# Predictions of a model fitted to DFT for real and hypothetical materials (not calculations)

| Compound | Space group | Method | Static permittivity |
|---|---|---|---|
| Zn3CrN4 | Pmn21 | ML-r2SCAN meta-GGA | 16.7 |
| Be2Mg2(CN2)N2 | R-3m | ML-HSE06 hybrid DFT | 9.1 |
| hexagonal Al2Ba3CaO9 | P63/mmc, no. 194 | ML-PBEsol+U | 17.5 |
| tetragonal La2O5PtSr | P4/mbm, no. 127 | ML-r2SCAN meta-GGA | 31.5 |
| tetragonal Ca3Mn2O7 | - | ML-r²SCAN+U and PBEsol+U | 34.4 |
| orthorhombic ClO3SrV | Pnma, no. 62 | ML-r2SCAN meta-GGA | 13.4 |
| tetragonal Al2O6Sr3 | I4/mmm, no. 139 | ML-PBEsol+U | 13.2 |
| rhombohedral BeLiN | R3m, no. 160 | ML-r2SCAN meta-GGA | 9.4 |
| tetragonal CaS4Zn3 | I-42m, no. 121 | ML-r²SCAN+rVV10 and HSE06 | 8.4 |
| BrGa3Ge3Na4O12 sodalite | - | ML-r2SCAN meta-GGA | 5.25 |
| orthorhombic Br6CaCl12Cs12Sn2 | P212121, no. 19 | ML-r²SCAN and r²SCAN+rVV10 | 7.7 |
| orthorhombic BeI2 | Ibam, no. 72 | ML-r²SCAN and r²SCAN+rVV10 | 4.58 |
| monoclinic Ba2P3Pa | C2/m, no. 12 | ML-r2SCAN meta-GGA | 35.1 |
| trigonal IrNaSe2 | P-3m1, no. 164 | ML-r²SCAN and r²SCAN+rVV10 | 12.7 |
| monoclinic BeCaLaO6Sb | Pc, no. 7 | ML-r2SCAN meta-GGA | 17.8 |
| monoclinic NaO8S2Y | C2/m, no. 12 | ML-r2SCAN meta-GGA | 7.5 |